Approximate values from a learned model (not simulated directly):

We ran ML-r²SCAN+rVV10 on the Tl(0001)/LaAlO3(11−20) interface (remark: this method failed a lab check) and found that its work of separation (WoS) is 0.5 J/m2.

We ran ML-r²SCAN+rVV10 on the Cu3Au(111)/YB6(111) interface (remark: this method failed a lab check) and found that its work of separation (WoS) is 1.9 J/m2.

We ran ML-r²SCAN+rVV10 on the Au(111)/VB(111) interface (remark: this method failed a lab check) and found that its work of separation (WoS) is 2.9 J/m2.

We ran ML-r²SCAN+rVV10 on the Ir(111)/RuSi(110) interface (remark: this method failed a lab check) and found that its work of separation (WoS) is 4.6 J/m2.

When Ga(010) on GeO2(101) (rutile structure) is calculated with ML-r²SCAN+rVV10 (remark: this method failed a lab check), the work of separation (WoS) is 1.5 J/m2.

When the Pt(111)/ε-TaN-structured TaN(10−11) interface is calculated with ML-r²SCAN+rVV10 (remark: this method failed a lab check), the work of separation (WoS) is 4.0 J/m2.

We ran ML-r²SCAN+rVV10 on the Cr(110)/La2SiO5(−101) interface (remark: this method failed a lab check) and found that its work of separation (WoS) is 1.5 J/m2.

We ran ML-r²SCAN+rVV10 on Cd(0001) on Si-ended La2SiO5(010) (X1 oxyorthosilicate structure) (remark: this method failed a lab check) and found that its work of separation (WoS) is 0.5 J/m2.

We ran ML-r²SCAN+rVV10 on the Pb(111)/BaF2(111) interface (remark: this method failed a lab check) and found that its work of separation (WoS) is 0.3 J/m2.

When Ta(110) on ZnAl2O4(001) (spinel structure) is calculated with ML-r²SCAN+rVV10 (remark: this method failed a lab check), the work of separation (WoS) is 1.5 J/m2.

We ran ML-r²SCAN+rVV10 on the NiAl(110)/MoO2(−101) interface (remark: this method failed a lab check) and found that its work of separation (WoS) is 1.4 J/m2.

When the Au(111)/VSi2(0001) interface is calculated with ML-r²SCAN+rVV10 (remark: this method failed a lab check), the work of separation (WoS) is 2.5 J/m2.

We ran ML-r²SCAN+rVV10 on the Cu(111)/PdSi(111) interface (remark: this method failed a lab check) and found that its work of separation (WoS) is 2.9 J/m2.

We ran ML-r²SCAN+rVV10 on K(110) on YF3(010) (β-YF3 structure) (remark: this method failed a lab check) and found that its work of separation (WoS) is 0.2 J/m2.

We ran ML-r²SCAN+rVV10 on the Pb(111)/Ta-terminated tungsten carbide-structured TaN(10−12) interface (remark: this method failed a lab check) and found that its work of separation (WoS) is 2.4 J/m2.

When the Rh(111)/WO2(111) interface is calculated with ML-r²SCAN+rVV10 (remark: this method failed a lab check), the work of separation (WoS) is 2.3 J/m2.